Estimates, from a fitted model

Columns: ML-estimated work function [eV]; ML-estimated mean atomic volume [Å³]
Zr0.7Hf0.3 is 3.83 23.0
TaTe3.8S0.2 is 4.37 28.2
BaN5 is 4.07 16.63
BaNaCs2F6 [Fm-3m] is 4.23 20.0
Rh0.6Ni3.4B3 is 5.05 8.81
KAu (potassium auride) is 2.80 30.5
ZrS1.3Se0.7 is 5.30 23.5
H6C2SO9 is 5.11 9.96